Estimated by a model fitted to DFT

Compound & Space group & Case & Functional & Remark & Result \\
\hline
hafnon (HfSiO4) & - & Mn on Hf's site next to N on O's site & ML-estimated HSE06 & - & pair binding energy (Mn_Hf(0) + N_O(+1) → Mn_Hf–N_O(+1)) 1.14 eV \\
Hf0.5Zr0.5O2 in hafnia's polar orthorhombic form, with Hf and Zr in alternate (001) planes & - & complex of an Al atom occupying a Hf site and interstitial F & ML-HSE06 & shallow levels aren't counted & position of the 0/-2 level above the VBM 1.77 eV \\
LaAlO3 & - & Fe(i) with charge +2, rhombohedral & surrogate r2SCAN & - & rate-limiting migration barrier 2.14 eV \\
wurtzite GaN & - & Sr substituting for Ga with the Y-on-Ga substitution as its nearest neighbour & ML-HSE06 & - & binding energy for all-neutral constituents 0.01 eV \\
bromellite (BeO) & - & B_Be-Co_i pair & ML-predicted HSE06 & - & binding energy, neutral complex from neutral partners 3.39 eV \\
diamond cubic Si & Fd-3m & Pt atom occupying a Si site paired with an extra, interstitial K atom & ML-HSE06 & shallow levels aren't counted & transition level for 0/-1 relative to the VBM 0.95 eV \\
beta-Ga2O3 & C2/m & Mn_i defect with substitutional Zr on the Ga site as its nearest neighbour & ML-predicted HSE06 & - & binding energy (positive if they attract) (Zr_Ga(+1) + Mn_i(+1) → Zr_Ga–Mn_i(+2)) -0.39 eV \\
zinc-blende SiGe & F-43m & nearest-neighbor pair of a N_i interstitial and F in place of one Si atom, an ordered alloy & ML-HSE06 & - & binding energy (positive if they attract) (F_Si(+1) + N_i(0) → F_Si–N_i(+1)) 2.11 eV \\
2H-MoS2 & - & P replacing a S atom beside a Ba_Mo substitution & ML-predicted HSE06 & - & complex binding energy for total charge +1 1.31 eV \\
monoclinic ZrO2 & - & N on O's site next to Sn on Zr's site & surrogate HSE06 & - & complex binding energy, N_O(-1) + Sn_Zr(-2) → N_O–Sn_Zr(-3) -0.53 eV \\
wurtzite ZnO & - & Li_i defect next to a single Co interstitial & ML-predicted HSE06 & - & neutral binding energy -0.4 eV \\
quartz-type GeO2 & - & extra, interstitial H atom beside C in place of one O atom & ML-predicted HSE06 & shallow levels aren't counted & thermodynamic charge transition level (0/-1) from the valence band 3.76 eV \\
α-quartz SiO2 & P3221 & one C atom in place of a host Si atom and one Ag atom in place of a host Si atom side by side & ML-estimated HSE06 & shallow levels aren't counted & -1/-2 level, VBM-referenced 3.34 eV \\
β-Si3N4 & - & Na-on-Si substitution adjacent to substitutional Si on the N site & ML-predicted HSE06 & - & binding energy of the +3 complex 7.59 eV \\
wurtzite AlN & P63mc & Si_Al-Sn_Al pair & ML-predicted HSE06 & shallow levels aren't counted & ε(0/-2) measured down from the conduction band edge 0.18 eV \\
InGaZnO4 & P2/m & Na at a site normally held by Ga directly beside substitutional Y on the Zn site, an ordered alloy & ML-estimated HSE06 & shallow levels aren't counted & +1/0 charge-state transition energy above the VBM 0.54 eV \\
GaP & F-43m & mobile interstitial Ge in charge state +1, zinc-blende & surrogate r2SCAN & - & energy barrier for diffusion (excluding formation) 0.87 eV \\
monoclinic HfO2 & - & 1NN complex of Lu occupying one Hf site with Sn occupying one Hf site & estimated HSE06 & shallow levels aren't counted & +1/0 level, VBM-referenced 0.24 eV \\
bixbyite Y2O3 & - & tungsten in place of one yttrium atom next to interstitial sodium & ML-estimated HSE06 & shallow levels aren't counted & +4/+3 transition level relative to the CBM (downward) 3.61 eV \\
anatase (TiO2) & - & nearest-neighbour pair of the As-on-Ti substitution and the Mn_Ti substitutional defect & surrogate HSE06 & - & association energy for As_Ti(+1) + Mn_Ti(+1) → As_Ti–Mn_Ti(+2) 0.15 eV \\
orthorhombic Si2N2O & - & Ga_O-Ga_Si complex & estimated HSE06 & shallow levels aren't counted & E_C − ε(+1/0) 4.48 eV \\
bixbyite In2O3 & - & nearest-neighbor pair of a C_i interstitial and Sn replacing an In atom & surrogate HSE06 & shallow levels aren't counted & +3/+1 ionization level above the VBM 2.1 eV \\
cubic CdTe & - & nearest-neighbour configuration of a single P atom replacing Cd and one Ni atom in an interstitial position & ML-estimated HSE06 & - & complex binding energy for total charge +1 0.4 eV \\
4H-SiC & - & complex of F substituting for C and O in place of one C atom & ML-predicted HSE06 & - & charge-conserving binding energy for F_C(+1) + O_C(+2) → F_C–O_C(+3) -0.1 eV \\